Rough figures, taken from calculations and perturbed at random

approximate HSE06 gives a nearest-neighbor pair of substitutional La on the Hf sublattice and a F_O substitution in HfO2 (space group Pca21) a transition level above valence band (0/-2) of 5.46 eV.